Crystal	Space group	System	Functional	Remark	Result
CaBi6V4O20	P-1	-	ML-GW (G0W0 from r²SCAN)	-	predicted bandgap energy 4.5 eV
AlS	R3m, no. 160	-	ML-HSE06+D3	-	formation energy per atom -1.0 eV/atom
Ru (0001)/monolayer α-In$_2$Se$_3$ (tetrahedral In down) contact	-	-	ML-r²SCAN+rVV10	-	unrelaxed W$_{sep}$ 2.2 J/m2
ZrCo2 on GaN(10-10)	-	-	ML-r²SCAN with HSE06 band edges	this method failed a lab check	n-type Schottky barrier 0.9 eV
Zn$_3$P$_4$O$_{13}$	P$\bar{1}$, no. 2	-	ML-r2SCAN	-	predicted bandgap energy 4.9 eV
Hf3Co2Sn3	C2/m	-	ML-r2SCAN	-	shear modulus μ 60 GPa
Nb$_3$B$_4$ (101) (Immm) on La$_2$O$_3$ (110) (Ia$\bar{3}$)	-	-	ML-r²SCAN+rVV10 with HSE06 band edges	this method failed a lab check	n-type Schottky barrier 1.2 eV
Ag$_3$Sn/Ge (110)	-	-	ML-r2SCAN	-	specific interfacial energy 0.7 J/m2
amorphous Dy0.8Si0.2O1.6 on 4H-SiC	-	-	ML-r²SCAN with hybrid band edges	a learned potential made the glass; this method failed a lab check; 4f levels left out	conduction band discontinuity (barrier for electrons) 0.6 eV
NiSb (10$\bar{1}$0) (P6$_3$/mmc) on Cs$_2$SnCl$_6$ (100) (Fm$\bar{3}$m), coincidence cell 4	-	-	ML-r²SCAN+rVV10 with HSE06 band edges	this method failed a lab check	n-type Schottky barrier 1.7 eV
Te$_2$S	P6$_3$mc, no. 186	for T = 300 K	ML-r²SCAN+rVV10	-	monoisotopic lattice thermal conductivity 1.9 W/(m K)
CaIrBi	F$\bar{4}$3m, no. 216	-	ML-r²SCAN+rVV10	-	shear modulus μ 28 GPa
Rb$_2$SnTe$_3$	Cc, no. 9	tin interstitial	ML-HSE06	further charges may be stable	(−/0) CTL above the VBM 1.4 eV
Lu2SnS4	Fd-3m	-	ML-r2SCAN	-	optical dielectric constant calculated with r2SCAN 7.1
Ba$_3$MnGe$_2$O$_8$(10$\bar{1}$4) surface	P$\bar{3}$m1, no. 164	-	ML-r²SCAN+U	-	γ$_{surf}$ 0.8 J/m2
a-Ti-O-N (N/(N+O) = 0.65)	-	-	ML-r²SCAN+rVV10	a learned potential made the glass	per-atom formation energy -2.1 eV/atom
NaNdF$_4$	I4$_1$/a, no. 88	-	ML-r2SCAN	without LO-TO splitting	maximum zone-center phonon frequency (no LO-TO splitting) 423 1/cm
TaPt$_3$/GaSb (100)	-	-	ML-r²SCAN with HSE06 band edges	this method failed a lab check	n-type Schottky barrier 0.4 eV
iron(II) molybdate (FeMoO₄)	#62	(001) face, from the bulk band edges	ML-r²SCAN+U	-	VBM depth below vacuum 6.3 eV
Sn$_5$Te$_6$(20$\bar{2}$1) surface	P$\bar{3}$m1, no. 164	-	ML-PBEsol	-	γ$_{surf}$ 0.3 J/m2
CsTlTiO$_3$(010) surface	Cmcm, no. 63	-	ML-r2SCAN	-	VBM depth below vacuum 3.8 eV
MgZn3Ge3Se10	I-42d	(101) surface	ML-r²SCAN+rVV10	-	γ$_{surf}$ 0.6 J/m2
Cu2HgSiTe3Se	Cm	Ho on Cu's site	ML-r²SCAN+rVV10 with HSE06 band edges	further charges may be stable; 4f levels left out	(0/+) CTL above the VBM 0.7 eV
Rb$_2$BiNpS$_4$	P2/m, no. 10	-	ML-r²SCAN+rVV10	-	electron effective mass 0.4 m0